Estimates, from a fitted model

Columns: ML-estimated Vickers hardness H_V [GPa]; ML-estimated formation energy [eV/at.]; ML-estimated thermal conductivity [W/(m K)]; ML-estimated melting point [kelvin]; ML-estimated characteristic Debye temperature [K]
neodymium iron sulfide Nd2FeS4 3.4, -1.84, 1.39, 1800, 300
Nd-Eu-Ir compound Nd5EuIr3 2.5, -0.53, 4.87, 1300, 156
YGe6 3.7, -0.24, 16.8, 860, 326
WB4.05P0.15 35, -0.26, 43.4, 2500, 771
Br2 Cd3 S2 (I213) 0.76, -0.86, 0.85, 980, 171
tantalum vanadium telluride Ta0.76V0.24Te 2.6, -0.38, 2.47, 1600, 184
rhodium manganese boride Rh8Mn5B4 6.8, -0.42, 12.7, 1600, 377
lithium sodium phosphide Li2.4Na0.6P 3.2, -0.73, 3.49, 1200, 554
tantalum zirconium carbide Ta0.94Zr0.06C 21, -0.75, 42.3, 3900, 600
silver holmium iodide Ag3HoI6 0.68, -0.85, 0.277, 810, 108
CrFePd 2.2, -0.04, 23.1, 1500, 365
Co-In compound CoIn 3.8, -0.03, 25.4, 1300, 303
tantalum tungsten carbide Ta0.98W0.02C 17, -0.73, 53, 4000, 589
YBe 2.3, -0.14, 23.1, 1500, 401
Mn2 S6 Si1 Sr1 3.4, -1.25, 1.17, 1300, 301
Fe-Co compound Fe2Co 2.8, -0.08, 111, 1700, 472